compound & space group & method & largest longitudinal piezoelectric modulus d [pC/N] \\
\hline
LiZn$_4$Ga$_2$AgTe$_8$ & I$\bar{4}$2m & ML-r2SCAN+rVV10 and r2SCAN & 0.7 \\